1. BaSe3 (P-421m), P on Se's site: ML-r²SCAN+rVV10 with HSE06 band edges (remark: further charges may be stable) transition level ε(+/0) measured from the VBM 0.29 eV